Estimates from a network trained on simulations for materials that may not exist (not calculations):

When amorphous ZrMg (atomic ratio Zr:Mg = 64:36) is calculated with ML-DFT-r2SCAN (remark: a learned potential made the glass), the dens. is 4.84 g cm⁻³.
We ran ML-r2SCAN+rVV10 on amorphous Sn87Zr5As5Ti3 oxide (remark: a learned potential made the glass) and found that its dens. is 6.33 g cm⁻³.
When amorphous Si$_{18.7}$Bi$_{7.7}$Nb$_{7}$O$_{66.6}$ is calculated with ML-r2SCAN+rVV10 (remark: a learned potential made the glass), the dens. is 4.16 g cm⁻³.
When amorphous Si$_{21.4}$B$_{9.6}$Ba$_{5.9}$O$_{63.1}$ is calculated with ML-r2SCAN+rVV10 (remark: a learned potential made the glass), the dens. is 2.86 g cm⁻³.